The numbers that follow are not calculations or measurements: all are machine-learned estimates of what the specified method would give. Some random noise has been added.

The short answer is that the surrogate HSE06 pairwise binding energy for the first-neighbour pair formed by the Ta_i defect and the P-on-Ge substitution in Ge (Fd-3m) (remark: all defects neutral) is about 0.6 eV.
Property: neutral-interstitial binding energy; system: the defect in Ge (Fd-3m) made by adding the Zn_i defect to a complex of one vacancy and two S on adjoining lattice sites; surrogate HSE06 value: about 3.40 eV.
The predicted neutral complex binding energy for the Co-on-Si substitution and the P_Si substitutional defect on neighbouring sites in silicon, using surrogate HSE06, is 2.18 eV.
Surrogate r2SCAN | the Be_Si substitutional defect at the Si(110) face beneath a layer of Nb2Se3 (remark: an idealized interface) | dopant segregation energy (best interface site relative to the semiconductor interior, negative if the interface is preferred) | -1.82 eV
In this work, the interfacial segregation energy (energy at the preferred interface site, taking the semiconductor interior as zero) for the Hf interstitial at the buried interface of amorphous Hf2La2O7-covered Si(001) (remark: an idealized interface; a learned potential made the glass) at the surrogate r2SCAN level is about -3.02 eV.
Within the surrogate HSE06 approximation, the pair stabilization energy (energy saved by combining two neutral defects into a neutral complex) for a single Zn interstitial and the V_S defect side by side in bulk 2H-MoS2 takes the value 2.20 eV.
The surrogate r2SCAN work of separation (relaxed, with the impurity staying on whichever surface gives the lower energy) for Rh(111) on calcite-type CaCO3(10-14) with O impurities at 1.2e15 cm⁻² between them (remark: not checked against measurements) is about 0.0 J/m².
Question: For an interface between NbB2 (AlB2 type) and Ge(001) containing a substitutional Si atom (remark: an idealized interface), what is the bulk-to-interface segregation energy in surrogate r2SCAN? Answer: -0.3 eV.
